Sc3Se3S (P21/m) was studied in ML-r2SCAN+rVV10, where its ħω_p equals 2.72 eV.